Within ML-r2SCAN meta-GGA, Hf7TiO16 in I-4m2 (remark: without LO-TO splitting) is found to have a top optical phonon of 756 cm-1.

Within ML-r2SCAN meta-GGA, Ba2SrTe3Rh3O18 in P312 (remark: without LO-TO splitting) is found to have a top optical phonon of 706 cm-1.

Within ML-r2SCAN meta-GGA, La2InPt2 in P2/m (remark: without LO-TO splitting) is found to have a top optical phonon of 152 cm-1.

Within ML-r²SCAN+U, Ba4TiV11O30 in R3 (remark: without LO-TO splitting) is found to have a top optical phonon of 960 cm-1.

ScBN2 in I-42d was studied in ML-r2SCAN meta-GGA (remark: without LO-TO splitting), where its top optical phonon equals 975 cm-1.

CNdInO4 in P2_1/c was studied in ML-r2SCAN meta-GGA (remark: without LO-TO splitting), where its top optical phonon equals 1584 cm-1.

BaMoTeO5Br2 in P2_1/c was studied in ML-r2SCAN meta-GGA (remark: without LO-TO splitting), where its top optical phonon equals 928 cm-1.

YSnNbO6 in P2_12_12_1 was studied in ML-HSE06 hybrid DFT (remark: without LO-TO splitting), where its top optical phonon equals 810 cm-1.

Within ML-r2SCAN meta-GGA, RbInTe2 in I4/mcm (remark: without LO-TO splitting) is found to have a top optical phonon of 186 cm-1.

Within ML-r2SCAN meta-GGA, Be3MgGeN4 in Pccm (remark: without LO-TO splitting) is found to have a top optical phonon of 920 cm-1.

Mg4Ta2O9 in P-3c1 was studied in ML-r2SCAN meta-GGA (remark: without LO-TO splitting), where its top optical phonon equals 814 cm-1.

In4V2O11 in P2_1/c was studied in ML-r2SCAN meta-GGA (remark: without LO-TO splitting), where its top optical phonon equals 943 cm-1.

Within ML-r2SCAN meta-GGA, Pd14PtZn in C2/m (remark: without LO-TO splitting) is found to have a top optical phonon of 225 cm-1.

Within ML-r²SCAN+rVV10, Cd2AlSbSe2 in P3m1 (remark: without LO-TO splitting) is found to have a top optical phonon of 355 cm-1.

Within ML-r2SCAN meta-GGA, Nd2Bi2Ti3O12 in Fmm2 (remark: without LO-TO splitting) is found to have a top optical phonon of 849 cm-1.

LiSCN in Pnma was studied in ML-r²SCAN+rVV10 (remark: without LO-TO splitting), where its top optical phonon equals 2184 cm-1.

Ca5Ga6As3Ir2Pd3 in P-62m was studied in ML-r2SCAN meta-GGA (remark: without LO-TO splitting), where its top optical phonon equals 250 cm-1.

Within ML-r2SCAN meta-GGA, Ba3Hf2O7 in Cmc21 (remark: without LO-TO splitting) is found to have a top optical phonon of 723 cm-1.

Within ML-r2SCAN meta-GGA, Au2InBi in R-3m (remark: without LO-TO splitting) is found to have a top optical phonon of 123 cm-1.

Y4Pa3TaN8 in P-1 was studied in ML-r2SCAN meta-GGA (remark: without LO-TO splitting), where its top optical phonon equals 548 cm-1.

Ag2LiTaTe4 in P-42m was studied in ML-r²SCAN+rVV10 (remark: without LO-TO splitting), where its top optical phonon equals 290 cm-1.

Within ML-r²SCAN+U, Ce2SiO4Te in Pbcm (remark: without LO-TO splitting) is found to have a top optical phonon of 935 cm-1.

Within ML-HSE06 hybrid DFT, SmIn2Ga3O9 in P6_3cm (remark: without LO-TO splitting) is found to have a top optical phonon of 728 cm-1.

AcRhH6 in R-3m was studied in ML-r2SCAN meta-GGA (remark: without LO-TO splitting), where its top optical phonon equals 1960 cm-1.

Within ML-r²SCAN+U+rVV10, RbPaVO4 in Imma (remark: without LO-TO splitting) is found to have a top optical phonon of 665 cm-1.

Within ML-r2SCAN meta-GGA, GeSb2Se6 in P-1 (remark: without LO-TO splitting) is found to have a top optical phonon of 291 cm-1.

Within ML-r2SCAN meta-GGA, Cs2K4Zn2O5 in C2/m (remark: without LO-TO splitting) is found to have a top optical phonon of 573 cm-1.

Within ML-r2SCAN meta-GGA, Ru2HfSi in Fm-3m (remark: without LO-TO splitting) is found to have a top optical phonon of 250 cm-1.

K2Na2Eu4Ta2O13 in C2/c was studied in ML-r2SCAN meta-GGA (remark: without LO-TO splitting), where its top optical phonon equals 754 cm-1.

Within ML-r2SCAN meta-GGA, Mg2NF in Pna2_1 (remark: without LO-TO splitting) is found to have a top optical phonon of 705 cm-1.

Sr3NiHfO6 in R-3c was studied in ML-r²SCAN+U (remark: without LO-TO splitting), where its top optical phonon equals 652 cm-1.

Within ML-r2SCAN meta-GGA, LuIn2FeGeO6 in C2/c (remark: without LO-TO splitting) is found to have a top optical phonon of 707 cm-1.